Values estimated by a neural network for real and hypothetical materials (not simulated directly).

Task: estimate the ML-r²SCAN+rVV10 result for amorphous W81Nb19 oxide (remark: a learned potential made the glass).
Answer: Young's modulus (Y) 40.1 GPa

Task: estimate the ML-r²SCAN+rVV10 result for a-SnSiTe (atomic ratio Sn:Si:Te = 11:38:51) (remark: a learned potential made the glass).
Answer: Young's modulus (Y) 26.1 GPa

Q: What does ML-r²SCAN+rVV10 give for amorphous Hf65Mg15Al11Si9 oxide (remark: a learned potential made the glass)?
A: The Young's modulus (Y) is 141 GPa.

Task: estimate the ML-DFT-r2SCAN result for amorphous Co71Hf22Fe7 (remark: a learned potential made the glass; the modulus is about 15% above a fully relaxed glass's).
Answer: Young's modulus (Y) 144 GPa

Q: What does ML-r²SCAN+rVV10 give for a-As<sub>3</sub>Te<sub>7</sub> (remark: a learned potential made the glass)?
A: The Young's modulus (Y) is 19.0 GPa.

Q: What does ML-r²SCAN+rVV10 give for a-Si:H (42 at.% Si and 58 at.% H, 1.848 g/cc) (remark: a learned potential made the glass)?
A: The Young's modulus (Y) is 49.0 GPa.

Task: estimate the ML-DFT-r2SCAN result for amorphous FeTaNbP alloy (atomic ratio Fe:Ta:Nb:P = 58:16:10:16) (remark: a learned potential made the glass; the modulus is about 15% above a fully relaxed glass's).
Answer: Young's modulus (Y) 154 GPa

Task: estimate the ML-r²SCAN+rVV10 result for a-InGeTeS (atomic ratio In:Ge:Te:S = 10:26:9:55) (remark: a learned potential made the glass).
Answer: Young's modulus (Y) 24.5 GPa

Q: What does ML-r²SCAN+rVV10 give for a-Hf<sub>16.9</sub>Te<sub>8.6</sub>Y<sub>6.9</sub>Zr<sub>2.1</sub>O<sub>65.5</sub> (remark: a learned potential made the glass)?
A: The Young's modulus (Y) is 101 GPa.

Task: estimate the ML-r²SCAN+rVV10 result for a-GeN:H (77 at.% Ge, 16 at.% N and 7 at.% H, 2.404 g/cc) (remark: a learned potential made the glass).
Answer: Young's modulus (Y) 104 GPa

Task: estimate the ML-r²SCAN+rVV10 result for a-Sn<sub>25.4</sub>Nb<sub>6.8</sub>O<sub>67.8</sub> (remark: a learned potential made the glass).
Answer: Young's modulus (Y) 116 GPa

Task: estimate the ML-r²SCAN+rVV10 result for a-Si<sub>28</sub>Te<sub>5.3</sub>O<sub>66.7</sub> (remark: a learned potential made the glass).
Answer: Young's modulus (Y) 60 GPa

Task: estimate the ML-r²SCAN+rVV10 result for a-Sn<sub>19.2</sub>In<sub>14.5</sub>La<sub>2.5</sub>O<sub>63.8</sub> (remark: a learned potential made the glass).
Answer: Young's modulus (Y) 116 GPa

Task: estimate the ML-r²SCAN+rVV10 result for a-LuSiSe (atomic ratio Lu:Si:Se = 11:27:62) (remark: a learned potential made the glass).
Answer: Young's modulus (Y) 20.0 GPa

Q: What does ML-r²SCAN+rVV10 give for a-SiC:H (58 at.% Si, 11 at.% C and 31 at.% H, 2.291 g/cc) (remark: a learned potential made the glass)?
A: The Young's modulus (Y) is 104 GPa.

Task: estimate the ML-r²SCAN+rVV10 result for a-Ga<sub>19.2</sub>Sn<sub>12.5</sub>Hf<sub>3.3</sub>In<sub>1.8</sub>O<sub>63.2</sub> (remark: a learned potential made the glass).
Answer: Young's modulus (Y) 129 GPa

Q: What does ML-r²SCAN+rVV10 give for amorphous Sb62Ge14Se24 (remark: a learned potential made the glass)?
A: The Young's modulus (Y) is 30.6 GPa.

Task: estimate the ML-r²SCAN+rVV10 result for amorphous Si68In32 oxide (remark: a learned potential made the glass).
Answer: Young's modulus (Y) 71 GPa

Task: estimate the ML-r²SCAN+rVV10 result for a-Zn<sub>28.3</sub>Ga<sub>7.6</sub>In<sub>5.4</sub>Sn<sub>3.6</sub>O<sub>55.1</sub> (remark: a learned potential made the glass).
Answer: Young's modulus (Y) 102 GPa

Q: What does ML-r²SCAN+rVV10 give for amorphous As26Sn45Se29 (remark: a learned potential made the glass)?
A: The Young's modulus (Y) is 33.8 GPa.

Q: What does ML-r²SCAN+rVV10 give for a-Zr<sub>11.4</sub>Ti<sub>10.5</sub>Nb<sub>9.8</sub>O<sub>68.3</sub> (remark: a learned potential made the glass)?
A: The Young's modulus (Y) is 111 GPa.

Q: What does ML-r²SCAN+rVV10 give for a-TiGaAsSe (atomic ratio Ti:Ga:As:Se = 6:6:19:69) (remark: a learned potential made the glass)?
A: The Young's modulus (Y) is 17.5 GPa.

Task: estimate the ML-r²SCAN+rVV10 result for a-Si<sub>31.1</sub>La<sub>5.1</sub>O<sub>51.7</sub>N<sub>12.1</sub> (remark: a learned potential made the glass).
Answer: Young's modulus (Y) 90 GPa

Task: estimate the ML-r²SCAN+rVV10 result for a-La<sub>30.6</sub>Sr<sub>16.5</sub>O<sub>33.9</sub>N<sub>19</sub> (remark: a learned potential made the glass).
Answer: Young's modulus (Y) 57 GPa